Predictions of a model fitted to DFT for possibly hypothetical materials (not calculations)

Task: estimate the ML-r2SCAN+rVV10 result for Li$_{3}$Nb$_{2}$InSe$_{6}$S (space group Pmm2).
Answer: density 5.0 g/cm³